Neural-network predictions (not calculations).

[ML-r²SCAN+rVV10 with HSE06 band edges] MgCO3(10−14) (calcite structure)–Sc(0001) interface: electron barrier = 1.76 eV
[ML-DFT (r2SCAN)] monoclinic TmN5O14 (0 0 1) (P2_1/c) (remark: 4f levels left out): ionization energy = 8.57 eV
[ML-r²SCAN+rVV10] K2NiO2 (P-1), at 300 K: isotopically pure lattice thermal conductivity = 2.52 W/(m K)
[ML-DFT (r2SCAN)] melt-quenched amorphous Ta0.51Hf0.26Al0.23O2.14 (remark: a learned potential made the glass): static dielectric constant = 15.6
[ML-DFT (r2SCAN)] tetragonal PaNaN2 (I4_1/amd): electron effective mass = 4.3 electron masses
[ML-hybrid DFT (HSE06)] monoclinic Al5Sb4P (C2): electronic permittivity = 9.5
[ML-r²SCAN+rVV10] orthorhombic VC10N2H8F3 (1 0 0) (I222): ionization energy = 4.85 eV
[ML-DFT (r2SCAN)] rhombohedral Al3Nb4In (R-3m): bulk modulus = 147 GPa
[ML-DFT (r2SCAN)] tetragonal Sn3Ag4Sc15La4 (I4/m): bulk modulus = 60 GPa
[ML-DFT (r2SCAN)] tetragonal Rh4ZnGe6 (I-42m): plasma frequency = 3.11 eV
[ML-DD-RSH-CAM] triclinic V20Te39 (P1): estimated band gap = 0.34 eV
[ML-r²SCAN+D4] orthorhombic Ir16Nb4Ta4SO7 (Pbcn): formation energy = -1.16 eV per atom
[ML-DFT (r2SCAN)] orthorhombic MgBeS2 (Pna2_1): electronic permittivity = 4.34
[ML-DFT (r2SCAN)] Al3Lu gate electrode on amorphous HfO2 (remark: a learned potential made the glass; this method failed a lab check): effective work function = 3.45 eV
[ML-DFT (r2SCAN)] rhombohedral AlCaGe3 (R-3m): formation energy = -0.34 eV per atom
[ML-r²SCANh] trigonal Co3FeNb18O51 (P-3m1): electronic permittivity = 5.32
[ML-r²SCAN+rVV10] melt-quenched amorphous Hf0.89W0.11O2.11 (remark: a learned potential made the glass): density = 8.92 g/cm³
[ML-DFT (r2SCAN)] monoclinic MgNa2GeSe4 (Cc): estimated band gap = 2.23 eV
[ML-DFT (r2SCAN)] trigonal Pd2Sn4Cu15In7Ca (P3m1): plasma frequency = 5.17 eV
[ML-DFT (r2SCAN)] triclinic NbCrMo2O6 (P1): shear modulus = 78 GPa
[ML-r²SCAN+rVV10 with HSE06 band edges] ZrTe2/ML MoSe2 (remark: this method failed a lab check): electron barrier = 1.16 eV
[ML-DFT (r2SCAN)] film of RhSn on GaN(000-1): interface energy = 1.72 J/m²
[ML-DFT (r2SCAN)] monoclinic Ga2Ag3Sc4 (C2/m): estimated band gap = 0.00 eV
[ML-hybrid DFT (HSE06)] monoclinic BeCr2GeAs4 (P2_1), As on the Ge site (remark: further charges may be stable): transition level above valence band (+1/0) = 0.74 eV